{"compound": "KCa4IrSe2S4", "space_group": "#155", "system": "at 300 K", "method": "ML-r2SCAN", "volumetric specific heat at constant volume [MJ/(m³ K)]": 1.63}